Estimates for ideal, clean interfaces

monoclinic Cu2SiSe3 (010) grown on rhombohedral BiAlO3 (11-20) by surrogate r2SCAN+rVV10 => work of separation 1.33 J/m²
I-42d CuAlS2(101) on R-3 CaSnF6(01-12) by surrogate r2SCAN+rVV10 => work of separation 0.8 J/m²